compound & symmetry & system & theory & E_f [eV] \\
\hline
manganese indium nitride (Mn7InN2) & P4/mmm & v_N× center, under nitrogen-rich conditions & ML-r2SCAN meta-GGA & 1.74 \\
GeLa18O34Zn2 & Imma & v_Ge× center, under germanium-rich conditions & ML-r2SCAN meta-GGA & 7.12 \\
La3Fe4Ag8S & Cmc21 & neutral Ag vacancy, Ag-rich & ML-r2SCAN meta-GGA & 0.57 \\
lead cadmium molybdenum oxide (Pb3CdMo4O14) & R-3m & v_O× center, under oxygen-rich conditions & ML-r2SCAN meta-GGA & 3.46 \\
As4F4H4Th5 & P-1 & v_As× center, under arsenic-rich conditions & ML-r2SCAN meta-GGA & 2.97 \\
Sr6Bi3C2 & I4/mmm & neutral Sr vacancy, Sr-rich & ML-r²SCAN+rVV10 & 3.06 \\
BaMg10Al14Ru2O40 & P2/m & neutral O vacancy, O-rich & ML-r2SCAN meta-GGA & 0.96 \\
InSi4N3 & P63/mmc & neutral In vacancy, In-rich & ML-r2SCAN meta-GGA & 0.37 \\
scandium tungsten nitride (ScW2N5) & P-3 & v_N× center, under nitrogen-rich conditions & ML-r2SCAN meta-GGA & 1.84 \\
Sr-Y-Pd-Al compound SrYPd4Al2 & P-6m2 & v_Sr× center, under strontium-rich conditions & ML-r2SCAN meta-GGA & 3.06 \\
NiAcMgAsO6 & P4/nmm & neutral O vacancy, O-rich & ML-r2SCAN meta-GGA & 4.08 \\
Cs2NiTe3 & Cmcm & neutral Ni vacancy, Ni-rich & ML-r²SCAN+rVV10 & 0.71 \\